Estimated by a model fitted to DFT

surrogate r2SCAN gives the +2 state of Sr on the Ge site paired with a Ge vacancy in Ge (diamond-cubic) a long-range migration barrier of 2.22 eV.

surrogate r2SCAN gives substitutional Li on the Si sublattice diffusing with a Si vacancy with charge +1 in 4H-SiC a diffusion barrier of 4.26 eV.

surrogate HSE06 predicts that mobile interstitial C [+2] in Al2O3 (corundum) has a migration barrier of 2.94 eV.

ML-r2SCAN predicts that the interstitial Sn atom, q = 0 in Y3Al5O12 (Ia-3d) (garnet) has a migration barrier of 0.73 eV.

ML-predicted r2SCAN gives C_O bound to a nearest-neighbour O vacancy [+2] in SiO2 (P3221) (α-quartz) a diffusion barrier of 3.67 eV.

ML-predicted r2SCAN predicts that Mn on interstitial sites with charge 0 in MgO (rock-salt) has a long-range migration barrier of 0.25 eV.

surrogate r2SCAN gives interstitial N diffusion in CdTe (F-43m) (zinc-blende, charge 0) an energy barrier for diffusion (excluding formation) of 0.84 eV.

estimated r2SCAN predicts that I migration by the interstitial mechanism in YF3 (Pnma) (orthorhombic, charge +1) has a hopping barrier for long-range diffusion of 0.91 eV.

ML-r2SCAN predicts that Sb_C–V_C pair with charge +1 in diamond has an energy barrier for diffusion (excluding formation) of 10.63 eV.

ML-r2SCAN gives Re atom at an interstitial site with charge +3 in TiO2 (rutile) a rate-limiting migration barrier of 1.74 eV.

estimated r2SCAN gives Ta_int carrying total charge +2 in Si (Fd-3m) (diamond-cubic) an energy barrier for diffusion (excluding formation) of 2.35 eV.